Properties predicted by machine learning for materials that may not exist.

[ML-r²SCAN with HSE06's shift] non-crystalline Si–Zr–O–N (37.1 at.% Si, 3.7 at.% Zr, 14.8 at.% O and 44.4 at.% N) (remark: a learned potential made the glass; this method failed a lab check): estimated Tauc gap = 3.68 eV
[ML-DFT-HSE06] RbNaO (space group P4/nmm): electronic permittivity = 2.95
[ML-r²SCAN+rVV10] Cs2Te (space group Fm-3m): shear modulus = 4.12 GPa
[ML-DFT-r2SCAN] SrMnSbF (space group P4/nmm): mean lattice thermal conductivity with one isotope of each element at 300 K by the Boltzmann equation in r2SCAN = 4.1 W/(m K)
[ML-DFT-HSE06] CdAl(PO₄)Bi₂ (space group P2₁/c): estimated band gap = 1.78 eV
[ML-DFT-HSE06] non-crystalline GeSbS (atomic ratio Ge:Sb:S = 19:30:51) (remark: a learned potential made the glass): estimated gap without tail states = 2.01 eV
[ML-DFT-r2SCAN] bcc Mo, dilute Sn impurity: heat of solution from its element = 0.58 eV
[ML-HSE06 + spin-orbit coupling] GaP/GaP₀.₆₈₇₅As₀.₃₁₂₅, (001) orientation, at the in-plane lattice constant of In₀.₁₈₇₅Al₀.₈₁₂₅P (remark: this method failed a lab check): hole barrier from the first layer into the second = -0.12 eV
[ML-DFT-HSE06] Ga2MoTe4 (space group I-43m): estimated band gap = 0.94 eV
[ML-HSE06 + spin-orbit coupling] Al₀.₁₂₅In₀.₈₇₅P/Al₀.₆₈₇₅In₀.₃₁₂₅As, (001) orientation, at the in-plane lattice constant of GaSb (remark: this method failed a lab check): electron barrier from the first layer into the second = 0.27 eV
[ML-DFT-r2SCAN] Sr2Si7Fe (space group P-4m2): formation energy = -0.17 eV/atom
[ML-r²SCAN+rVV10] RbSc₄GaTe₄ (space group C2/m): formation energy = -1.23 eV/atom